Rough figures, taken from calculations and perturbed at random

[approximate HSE06] 2H-MoS2 (P63/mmc), chlorine in place of one sulfur atom beside chlorine replacing a sulfur atom: energy released by the reaction Cl_S(0) + Cl_S(+1) → Cl_S–Cl_S(+1) = 0.1 eV
[approximate HSE06] CuAu-I ordered InGaAs2 (P-4m2), single Sn atom replacing In directly beside a vacancy left by a missing Ga atom, an ordered alloy (remark: Sn_In–v_Ga can rearrange into a lower defect; v_Ga can rearrange into a lower defect): binding energy evaluated at the valence band's top = 0.58 eV
[approximate HSE06] hafnon (HfSiO4), missing hafnium atom beside a Ti_Hf substitution: energy lowering upon pairing, Ti_Hf(0) + v_Hf(0) → Ti_Hf–v_Hf(0) = 1.17 eV
[approximate HSE06] monoclinic ZrO2 (P21/c), first-neighbour pair formed by Nb on the Zr sublattice and one La atom in place of a host Zr atom: binding energy with pair and constituents neutral = 3.52 eV